Estimates, from a fitted model

Columns: ML-estimated band gap energy [eV]; ML-estimated formation enthalpy [eV/atom]; ML-estimated ε_∞
HgI$_{1.9}$Br$_{0.1}$ 2.5 -0.35 5.4
Ba5SiBr6O4 (C2/c) 5.1 -2.85 3.23
Tl2CdGeTe2.65Se1.35 0.9 -0.36 11.1
AgFeSiSe$_{4}$ 1.5 -0.43 7.6
Cs$_{2}$MgSi$_{3}$S$_{8}$ 4.1 -1.26 3.81
Rb$_{4}$NaMn$_{2}$NbCl$_{14}$ 2.9 -1.91 3.02
Sr$_{2}$InAsO$_{6}$ 3.9 -2.49 3.75
Cs3W2BrO7 4.4 -2.28 2.91
Sr1.7Ba0.3ZnMoO6 2.7 -2.60 4.63
Ba2MnTcO6 (P21/c) 0.80 -2.48 7.7
Na$_{5}$InSe$_{4}$ 2.6 -1.13 4.27
Zn0.7S0.89Ga0.11P0.3 2.4 -0.79 6.2
CdGeN2 2.2 -0.13 5.5
Na$_{0.21}$K$_{0.79}$CdSb (Pnma) 0.52 -0.44 10.9
BaAg$_{2}$SiSe$_{4}$ 1.8 -0.90 6.4
KPd$_{2}$Cl$_{5}$ (Pnma) 1.9 -1.08 4.04
CsCl$_{0.92}$Ge$_{0.08}$ 4.2 -2.07 2.68
MgCl0.06F1.94 11.7 -3.85 1.90
Na$_{2}$BiC$_{6}$Cl$_{11}$ 2.8 -0.54 3.05
Rb2Ti2BiClO10 3.1 -2.02 3.56
K$_{3}$Hf$_{2}$Ge$_{9}$Mo$_{2}$P$_{11}$ 1.0 -0.43 11.8
K$_{6}$Ta$_{1.7}$Nb$_{2.3}$S$_{25}$ 2.0 -0.91 4.94
Ba$_{2.91}$Cu$_{0.09}$NiIr$_{2}$O$_{9}$ 0.29 -1.93 7.9
RbEuTaSe$_{4}$ (P2$_{1}$/m) 1.4 -1.47 6.0
BaAl$_{2}$S$_{4}$ 5.0 -1.81 4.20
SrTi$_{0.96}$Zr$_{0.04}$O$_{3}$ 3.2 -3.47 5.3
PbCl 1.7 -0.85 6.4
CsMgSb 1.0 -0.69 7.2
Sc$_{1.99}$In$_{0.01}$O$_{3}$ 6.0 -3.96 3.93
Ca$_{2}$VSbO$_{6}$ 2.6 -2.71 4.07
CdTl2N2O10 3.3 -0.51 3.23
EuZn$_{1.8}$Be$_{0.2}$Sb$_{2}$ 0.46 -0.57 14.7